These calculated values have been blurred a little, so none is exact.

When interstitial palladium diffusion in monoclinic zirconium(IV) oxide (No. 14, neutral charge state) is treated with approximate DFT-HSE06, the migration barrier in the (1 0 0) plane is about 2.4 eV.
The approximate DFT-HSE06 data give the migration barrier in the (0 0 1) plane for interstitial tungsten diffusion in aluminium nitride (2+ charge state, unpaired electrons: 2) as 2.51 eV.
The approximate DFT-r2SCAN barrier to migration in the [0 0 1] direction for interstitial vanadium diffusion in rutile tin(IV) oxide (No. 136, 4+ charge state, unpaired electrons: 1) is about 0.88 eV.
The predicted E_mig for 3D diffusion for interstitial chromium diffusion in magnesium monoxide (3+ charge state, unpaired electrons: 3) (remark: 1 of the search's elastic bands or relaxations gave no result, which could hide a lower path; In r2SCAN a form with the displaced host atom further from the guest, or the host further rearranged, lies up to 0.8 eV below the lowest compact form), using approximate DFT-r2SCAN, is 1.41 eV.
If approximate DFT-HSE06 is used for interstitial zinc diffusion in bulk 2H-moly disulfide (No. 194, 2+ charge state), the resulting migration barrier in the (0 0 1) plane is 0.18 eV.
The approximate DFT-HSE06 result for the migration barrier in the (0 0 1) plane of interstitial ruthenium diffusion in bulk 2H-moly disulfide (No. 194, neutral charge state) (remark: At the highest saddle the closed shell isn't the lowest electronic state; If the spin changes on the way, to 2 unpaired electrons, the barrier in r2SCAN could be as low as 0.87 eV; If the spin changes on the way, to 2 unpaired electrons, the barrier in HSE06 could be as low as 0.78 eV) is about 1.34 eV.
We consider Al migration by the interstitial mechanism in Si3N4 (P63/m, β-phase, charge +1), for which the approximate DFT-r2SCAN barrier to migration in the [0 0 1] direction is 0.59 eV.
If approximate DFT-r2SCAN is used for Sn migration by the vacancy mechanism in Au (Fm-3m, fcc, on Au's site, paired with a vacancy of Au), the resulting E_mig for 3D diffusion is about 0.57 eV.
For interstitial boron diffusion in gallium monoarsenide (1- charge state), approximate DFT-r2SCAN gives the E_mig for 3D diffusion as 0.52 eV.
The predicted E_mig for 3D diffusion for diffusion of the W_Mo-V_Mo complex in molybdenum, using approximate DFT-r2SCAN, is 1.81 eV.
Evaluating the E_mig for 3D diffusion for interstitial manganese diffusion in bixbyite scandium sesquioxide (No. 206, 3+ charge state, unpaired electrons: 4) with approximate DFT-HSE06 gives about 0.70 eV.
